## CaSb$_{2}$ (calcium diantimonide) (P2$_{1}$/m, monoclinic), neutral missing Sb atom, Sb-rich conditions
ML-r²SCAN+rVV10 results
defect formation energy: 0.5 eV

## amorphous SiO$_{2}$–HfO$_{2}$ dielectric stack incorporating a layer of Sr–Zr–O with cation fractions of 50% Sr and 50% Zr
ML-DFT (r2SCAN) results
remark: a learned potential made the glass; this method failed a lab check; the HfO2 is largely crystalline
ΔVt: -0.69 V

## GaGeMo (P3$_{2}$12, trigonal)
ML-DFT (r2SCAN) results
shear modulus of elasticity: 118 GPa

## amorphous silicon-arsenic-tellurium-selenium (13 at.% Si, 16 at.% As, 15 at.% Te and 56 at.% Se)
an ML model of a learned potential results
density: 4.0 g/cc

## a-Si$_{21.6}$B$_{9.3}$P$_{3.4}$O$_{65.7}$
ML-r²SCAN+rVV10 results
remark: a learned potential made the glass
density: 2.1 g/cc

## GeLa$_{6}$Te$_{5}$(0001) slab (P-3m1, trigonal)
an ML model of the study of adsorption in HSE06 (starting from r²SCAN+D4's structures) results
HSE06 ΔE$_{ads}$(H): -0.9 eV

## Li3Co2PdAu2 (Cmmm), (010) surface
ML-DFT (r2SCAN) results
WF: 3.8 eV

## a-Ge$_{23.8}$Zn$_{5}$Bi$_{3.6}$Ti$_{3.2}$O$_{64.4}$
ML-r²SCAN+rVV10 results
remark: a learned potential made the glass
formation energy: -1.8 eV per atom

## a-Ta$_{19.7}$Al$_{15.5}$O$_{50}$N$_{14.9}$
ML-DFT (r2SCAN) results
remark: a learned potential made the glass
ε$_{s}$: 16

## Si-terminated 312 MAX-type titanium silicon carbide (0001)–zinc(0001) interface
ML-r²SCAN+rVV10 results
remark: this method failed a lab check
ideal work of separation: 1.7 J m⁻²

## silver(111)–1L antimony telluride interface
ML-r²SCAN+rVV10 results
energy per unit area to separate the interface into unrelaxed slabs: 0.8 J m⁻²

## Cl$_{6}$H$_{2}$Pu (C2/c, monoclinic)
ML-r²SCAN+rVV10 results
hole effective mass m$_{p}$*: 8 m0